Machine-learned estimates follow: all values approximate what the named method would give, and none is a calculation or measurement. Some random noise has been added.

The ML-estimated r²SCAN+rVV10 data give the relaxed separation energy per unit area for TiN(001) on tungsten carbide-type TaN(10$\bar{1}$0) with 0.30 ML of C between them (remark: this method has passed no lab check, and failed one on pairs that react) as about 1.5 J m⁻².
Within the ML-estimated DFT-HSE06 approximation, the binding energy (isolated defects minus complex) for neutral pair from neutral constituents for a Se_As-C_i pair in CuAu-type In0.5Ga0.5As (an ordered alloy) takes the value about 0.35 eV.
Note on substitutional C at the interface between ScNi$_2$Ga (relaxed from COD 1523490) and Si(111) (remark: an idealized interface): dopant segregation energy (positive if the dopant prefers the semiconductor interior to every interface site) with ML-estimated DFT-r2SCAN is about -0.5 eV.
Using ML-estimated r²SCAN+rVV10, we find that the work of separation after relaxation for the Sb(0001)/Si-terminated W$_5$Si$_3$(110) interface after the addition of Cl impurities at 1.3e15 cm⁻² (remark: this method has passed no lab check, and failed one on pairs that react) is about 1.2 J m⁻².
For Ag at an interstitial site located at the SiGe(110)/Hf$_5$Si$_3$ (Mn5Si3 type) boundary (remark: an idealized interface), the segregation energy (energy change on moving the dopant from inside the semiconductor to its most stable interface site) at the ML-estimated DFT-r2SCAN level of theory is -1.6 eV.
As for the W interstitial at the junction of Cr and Si(001) (remark: an idealized interface), the interfacial segregation energy (energy at the preferred interface site, taking the semiconductor interior as zero) with ML-estimated DFT-r2SCAN comes out at about -2.6 eV.
According to ML-estimated r²SCAN+rVV10, the interfacial work of separation for the Sn(100)/ε-TaN-type TaN(11$\bar{2}$0) interface with a sheet density of 1.1e15 O atoms per cm² (remark: this method has passed no lab check, and failed one on pairs that react) equals 1.35 J m⁻².
Method: ML-estimated DFT-r2SCAN; property: bulk-to-interface transfer energy (dopant energy at the best interface site minus that in the semiconductor); structure: a single Ru interstitial at the interface of C$_{49}$-TiSi$_2$ on Ge(110) (remark: an idealized interface); value: -2.6 eV.
Modelling the Ni$_3$Ge (Cu3Au type)/Ge(110) heterointerface hosting one Zn atom in an interstitial position (remark: an idealized interface) with ML-estimated DFT-r2SCAN, one finds that the dopant segregation energy is -2.1 eV.
According to ML-estimated DFT-HSE06, the binding energy (positive if they attract) (between neutral defects) for Nb on Si's site next to interstitial Au in zinc-blende SiGe (F-43m, an ordered alloy) equals 1.5 eV.
